Estimates, from a fitted model

# ML-estimated volume modulus [GPa]; ML-estimated volume per atom [Å³/atom]; ML-estimated enthalpy of formation [eV per atom]; ML-estimated Debye temperature Θ_D [K]; ML-estimated total thermal conductivity [W/m·K]
Dy2S7Ti2 87, 19.82, -1.85, 327, 0.94
Ni₁.₁₂Mg₀.₈₈GeO₄ 164, 10.25, -2.10, 609, 5.7
IrCo₃P₈ 186, 13.54, -0.56, 620, 20.4
LiRhF₄ 63, 11.07, -2.27, 386, 3.44
Sr₃Ga₄S₉ 43.7, 23.9, -1.54, 281, 1.66
La₃Ta₂N₅S₁.₉₄O₀.₀₆ 135, 16.27, -1.81, 372, 2.65
Ba2C3 (C2/m) 36.2, 23.6, -0.17, 194, 2.46
TiGe 135, 16.14, -0.68, 473, 7.8
KAsF₃ 18.7, 17.64, -2.38, 222, 1.17
Al₂(CoGe)₃ 148, 14.01, -0.30, 447, 42.5
Fe₀.₄₄Mn₀.₅₆ 121, 12.20, -0.03, 429, 13.0
HgSe₀.₆₃S₀.₃₇ 57, 26.8, -0.23, 150, 0.75
Mg₀.₅₇Fe₀.₄₃O 160, 9.71, -2.40, 660, 8.2
Na0.009K0.021MnO2 (Fd-3m) 146, 10.60, -1.85, 551, 8.8
Rb2Co0.98Cd0.02I4 10.7, 43.7, -1.13, 108, 0.65
ZnAgNbO₄ 121, 12.69, -2.00, 325, 1.21
SrLa₂MnO₆ 131, 13.50, -3.17, 386, 1.97
LaSi₁₂Ru₄ 168, 14.94, -0.49, 553, 6.3
MgZnF4 95, 11.24, -3.26, 473, 5.9
K₂SbCu (No. 63) 19.3, 31.8, -0.38, 179, 1.49
SiSbMo 144, 17.40, -0.25, 449, 14.0
Yb2Lu3Pt8 167, 18.03, -1.13, 218, 14.9
SmIO 38.2, 24.8, -2.99, 202, 2.85
LaTc4SbO18 37.3, 16.07, -1.76, 280, 2.07
KAg3(RhO3)2 93, 14.10, -0.72, 241, 1.51
KInBP₂HO₉ (No. 14) 53, 12.06, -2.37, 439, 2.00
LaTeBr 44.3, 31.6, -2.01, 201, 0.99
Sc₀.₉₃₁₂Zr₀.₀₃₈₈Sb₂ 67, 24.0, -0.70, 274, 12.4
Pt₃Au 253, 15.34, 0.04, 224, 53
CrH4SO6 40.4, 9.46, -1.44, 470, 2.46
ordered ZrPdGa₀.₅In₀.₅ (No. 122) 138, 18.30, -0.76, 300, 6.9
Nd₃FeS₆ 73, 22.1, -1.96, 289, 1.35